Estimates, from a fitted model

# ML-estimated elastic constant C11 [GPa]; ML-estimated rigidity modulus [GPa]; ML-estimated Debye temperature θ_D [kelvin]; ML-estimated coefficient of thermal conductivity [W/(m K)]; ML-estimated volume per atom [Å³]
Tl3Te3As = 27.4 5.7 98 0.37 32.5
Cu0.74Nb0.26 = 215 59 340 41 13.33
NbLaBr [Im-3m] = 97 23.6 210 4.6 26.8
Cr0.63Pt0.37Te2 = 94 22.8 190 4.4 25.2
K3Br5Cl2 = 19.2 5.2 140 0.61 33.6
MoC = 618 238 760 130 10.25
TbAl7Ir3 = 257 81 380 16 16.13
Fe1.96La0.04O3 [R-3c] = 330 79 580 9 10.19
La2Ca2O3Se2 [I4/mmm] = 145 37.5 290 2.6 20.5
Rh0.02Ir0.98 = 577 217 410 140 14.14
BaBrCl = 55 14.7 200 1.0 31.3
Zr2Dy2S7 = 133 41.2 320 1.1 21.3
Zn0.97Cd0.03S = 109 31.9 340 11 20.0
Al2InAs3 [F-43m] = 110 37.4 320 9 24.2
LaNO4 = 101 26.2 340 3.0 13.12
Fe0.45Co0.55 [Fm-3m] = 244 84 470 130 11.67
Fe2.925Ca0.081Mg0.069Ga1.9Sr0.08Ge2.92O12 = 271 75 550 3.6 10.57
AsCl5 = 12.8 4.42 150 1.3 28.9
Mg0.99Mn0.01O2H2 = 159 36.9 580 16 8.19
Ta4.9Mo0.1Ge3 = 368 100 340 8 16.51
HoO2 = 279 76 420 5.2 12.44
Ag0.99Rh0.01 = 125 30.3 230 350 17.01
RbCl0.71Br0.29 = 35.1 7.4 160 2.0 37.2
SrN1.84F0.16O6 = 43.6 12.9 290 1.7 13.13
Y6GdSi6 = 160 58 390 6.1 22.6
Ga3AlP4 [F-43m] = 135 53 450 32 20.3
MnCCl3 = 49.3 10.7 220 1.9 21.7
TiRb [Pm-3m] = 18.0 4.32 120 13 44.0
VTaMn = 312 79 350 19 14.51
CdSiS3 = 78 19.5 260 1.5 21.8
VTaMo = 340 68 330 48 15.86
Cr2K3LiO8 = 52 14.1 310 1.8 15.73